Estimates, from a fitted model

Columns: ML-estimated bandgap [electron-volts]; ML-estimated Debye temperature θ_D [K]; ML-estimated heat of formation [eV/atom]; ML-estimated polycrystalline bulk modulus [GPa]; ML-estimated electronic permittivity
Zn3Ge2Au2S8: 2.3 251 -0.58 52 6.2
NbO3: 3.1 440 -2.63 108 5.2
Al2CaSe2S2: 4.2 303 -1.55 42.2 5.0
SnTbKSe4 [P21, No. 4]: 1.9 167 -1.29 22.3 5.7
CuBi0.91Pb0.09TeO: 0.36 185 -0.63 69 15
Na0.16Ag1.84MoO4: 3.2 201 -1.30 67 4.3
Zn0.03Be2.97N2: 3.8 1273 -1.23 219 4.2
Ca4Pr0.6Eu0.4B3O10: 3.8 486 -3.26 105 3.0